Predictions of a model fitted to DFT for real and hypothetical materials (not simulated directly)

[ML-r2SCAN with HSE06 band edges] interface between RuGa and Si(001) (remark: this method failed a lab check): Schottky barrier height for electrons = 0.63 eV
[ML-r2SCAN with HSE06 band edges] interface between Er5Si3 and Si(001), with Y segregation (remark: this method failed a lab check; 4f levels left out): Schottky barrier height for electrons = 0.19 eV
[ML-r2SCAN with HSE06 band edges] interface between Hf2Ga and Ga2AsP(110) (remark: this method failed a lab check): Schottky barrier height for electrons = 0.89 eV
[ML-r2SCAN with HSE06 band edges] interface between La5Si3 and AlGaAs2(001) (remark: this method failed a lab check): Schottky barrier height for electrons = 0.52 eV
[ML-r2SCAN with HSE06 band edges] interface between HfGe and AlAs(110) (remark: this method failed a lab check): Schottky barrier height for electrons = 0.71 eV
[ML-r2SCAN with HSE06 band edges] interface between Sc5Si3 and 4H-SiC(000-1) (remark: this method failed a lab check): Schottky barrier height for electrons = 1.21 eV
[ML-r2SCAN with HSE06 band edges] NbCrN on AlGaAs2(110) (remark: this method failed a lab check): Schottky barrier height for electrons = 0.80 eV
[ML-r2SCAN with HSE06 band edges] interface between VNi2Ga and diamond(110) (remark: this method failed a lab check): Schottky barrier height for electrons = 4.26 eV
[ML-r2SCAN with HSE06 band edges] ZrGa2 on N-terminated diamond(110) (remark: this method failed a lab check): Schottky barrier height for electrons = 2.70 eV
[ML-r2SCAN with HSE06 band edges] interface between ScGa3 and SiGe(001) (remark: this method failed a lab check): Schottky barrier height for electrons = 0.36 eV
[ML-r2SCAN with HSE06 band edges] Hf2Ga3 on InGaAs2(001) (remark: this method failed a lab check): Schottky barrier height for electrons = -0.09 eV
[ML-r2SCAN with HSE06 band edges] interface between NbIr and Si(111), with Al segregation (remark: this method failed a lab check): Schottky barrier height for electrons = 0.56 eV
[ML-r2SCAN with HSE06 band edges] interface between MoNi3 and Cd2SeTe(110) (remark: this method failed a lab check): Schottky barrier height for electrons = -0.25 eV
[ML-r2SCAN with HSE06 band edges] interface between CaAg and AlN(000-1) (remark: this method failed a lab check): Schottky barrier height for electrons = 2.56 eV
[ML-r2SCAN with HSE06 band edges] interface between Zr3In and InAs(001) (remark: this method failed a lab check): Schottky barrier height for electrons = -0.49 eV
[ML-r2SCAN with HSE06 band edges] interface between ScAs and AlN(10-10) (remark: this method failed a lab check): Schottky barrier height for electrons = 2.54 eV
[ML-r2SCAN with HSE06 band edges] interface between RhGa and c-BN(001) (remark: this method failed a lab check): Schottky barrier height for electrons = 3.30 eV
[ML-r2SCAN with HSE06 band edges] interface between ScIr and H-terminated diamond(001) (remark: this method failed a lab check): Schottky barrier height for electrons = 4.45 eV
[ML-r2SCAN with HSE06 band edges] LaZn on CdS(000-1) (remark: this method failed a lab check): Schottky barrier height for electrons = -0.10 eV
[ML-r2SCAN with HSE06 band edges] interface between NbC and GaN(0001) (remark: this method failed a lab check): Schottky barrier height for electrons = 1.14 eV
[ML-r2SCAN with HSE06 band edges] HfSi2 on GaAs(110) (remark: this method failed a lab check): Schottky barrier height for electrons = 0.61 eV
[ML-r2SCAN with HSE06 band edges] interface between VNi3 and Ga2AsP(001) (remark: this method failed a lab check): Schottky barrier height for electrons = 1.08 eV
[ML-r2SCAN with HSE06 band edges] LaSi on SiGe(110) (remark: this method failed a lab check): Schottky barrier height for electrons = 0.68 eV
[ML-r2SCAN with HSE06 band edges] interface between CoGa3 and In2AsP(001) (remark: this method failed a lab check): Schottky barrier height for electrons = -0.04 eV
[ML-r2SCAN with HSE06 band edges] interface between AuGa and CdS(0001) (remark: this method failed a lab check): Schottky barrier height for electrons = 0.30 eV
[ML-r2SCAN with HSE06 band edges] interface between YB12 and Ge(111) (remark: this method failed a lab check): Schottky barrier height for electrons = 0.55 eV
[ML-r2SCAN with HSE06 band edges] Hf5Si3 on 3C-SiC(001) (remark: this method failed a lab check): Schottky barrier height for electrons = 0.42 eV
[ML-r2SCAN with HSE06 band edges] interface between Nb3In and 4H-SiC(000-1) (remark: this method failed a lab check): Schottky barrier height for electrons = 1.76 eV
[ML-r2SCAN with HSE06 band edges] ScIr on Si(110), with segregated B (remark: this method failed a lab check): Schottky barrier height for electrons = 0.46 eV
[ML-r2SCAN with HSE06 band edges] interface between ScPt and β-Ga2O3(100) (remark: this method failed a lab check): Schottky barrier height for electrons = 0.09 eV
[ML-r2SCAN with HSE06 band edges] interface between Ta2Si and O-terminated diamond(111) (remark: this method failed a lab check): Schottky barrier height for electrons = 3.16 eV
[ML-r2SCAN with HSE06 band edges] interface between HfZn2 and ZnTe(001) (remark: this method failed a lab check): Schottky barrier height for electrons = 1.26 eV